# Learned estimates of DFT results for real and hypothetical materials (not first-principles results)

a-LuGeAs (atomic ratio Lu:Ge:As = 26:55:19) by ML-r²SCAN with HSE06's shift (remark: a learned potential made the glass; this method failed a lab check) → estimated Tauc gap 1.37 eV
NiSi$_{64}$ [R-3m, No. 166], lanthanum atom occupying a nickel lattice site by an ML model of the study of a defect (r²SCAN, against HSE06's band edges) (remark: further charges may be stable) → defect's formation energy in mid-gap, under the growth that favours it 3.96 eV
PtGeSe(010) (Pca2$_{1}$) contacted by Mn$_{2}$Au(001) (I4/mmm) by ML-r²SCAN+rVV10 with HSE06 band edges (remark: this method failed a lab check) → electron barrier 0.26 eV
Au(111)–single-layer SnO interface by ML-r²SCAN+rVV10 → unrelaxed work of separation 1.12 J/m²